Values estimated by a neural network for real and hypothetical materials (not first-principles results)

[ML-r²SCAN+rVV10 with HSE06 band edges] In₆Se₇ (P2₁/m), F incorporated on the Se sublattice (F_Se) (remark: further charges may be stable): donor level (+1/0) below Ec = 0.00 eV